Rough figures, taken from calculations and perturbed at random.

Entry for Cl_i at the Si₀.₅Ge₀.₅/Si(001) heterointerface (impurity sheet density 0.84×10¹⁴ cm⁻²) (remark: the alloy is an ordered stand-in): approximate r2SCAN meta-GGA segregation energy (from the interior of Si0.5Ge0.5) = about -0.02 eV.
Density functional theory with approximate HSE06 + SOC puts the hole barrier from the first layer into the second for the InP/InPSb (Sb content 18.75%) heterojunction on a (001) InP substrate at -0.4 eV.
Going by approximate r2SCAN meta-GGA, the binding energy (positive if they attract) (Li_Al(-1) + Mg_Al(-1) → Li_Al–Mg_Al(-2)) for Li on Al's site next to Mg on Al's site in wurtzite AlN (P63mc) should be about -0.1 eV.
When the 4H-SiC(0001)–VNi₂ interface (remark: this method failed its lab check) is treated with approximate r2SCAN with HSE06 band edges, the electron barrier is 1.00 eV.
Entry for the Si_{Hf}-Sr_{Hf} associate in m-hafnium oxide (remark: some electrons of Si_Hf–Sr_Hf(-4) may be the host's own): approximate PBE0 transition level above valence band (-2/-4) = about 5.48 eV.
Applied to v_{P} in zinc-blende gallium phosphide (remark: v_P can rearrange into a lower defect), approximate HSE06 hybrid DFT gives the metastable transition level below conduction band (+3/+2) as about 2.08 eV.
Going by approximate HSE06 hybrid DFT, the binding energy (positive if they attract) (between neutral defects) for the Al_{Zn}-v_{Zn} associate in zincite (zinc oxide) should be about 3.00 eV.
Question: For C2/m SrBi2O4(100) on P6/mmm Li3N(10-10), what is the work of separation in approximate r2SCAN+rVV10? Answer: 0.4 J/m².
The approximate r2SCAN (VASP, relaxed) number for the segregation energy from the bulk of B for Si in plane 4 (site 1, with 1 Ge and 3 Si as neighbours) at a contact of amorphous Ti0.33(Si,Ge)0.67 on Si0.5Ge0.5, sample 4 is -0.19 eV.
The valence offset (film less substrate) that approximate r2SCAN+rVV10 with HSE06 band edges assigns to ScPtSb(110) with a Sr₂GeSe₄(100) overlayer is about -1.55 eV.
If you need the metastable transition level above valence band (+7/+6) for C on O's site next to Nb on Zr's site in monoclinic ZrO2 (P21/c) (remark: C_O–Nb_Zr(+7) may not be converged), approximate HSE06 hybrid DFT gives about 2.77 eV.
In approximate r2SCAN meta-GGA, the segregation energy (from the interior of Si0.5Ge0.5) associated with aluminum occupying Ge or Si lattice sites at the interface of Si₀.₅Ge₀.₅ on (001)-oriented silicon (impurity sheet density 0.84×10¹⁴ cm⁻²) (remark: the alloy is an ordered stand-in) is about 0.10 eV.
Turning to the C_{O}-Si_{Hf} associate in ferroelectric orthorhombic hafnium oxide, the approximate HSE06 hybrid DFT metastable transition level below conduction band (0/-1) amounts to 2.66 eV.
For the valence offset (film less substrate) for Ba₃As₂O₈(011̄2) with a CaS(100) overlayer, the approximate r2SCAN+rVV10 with HSE06 band edges value is 2.9 eV.
Approximate r2SCAN meta-GGA | P in place of Ge or Si at the interface of Si0.5Ge0.5 on Si(111) (1.95×10¹⁴ per cm²) (remark: the alloy is an ordered stand-in) | partition energy (inside Si0.5Ge0.5 less inside Si) | about 0.16 eV
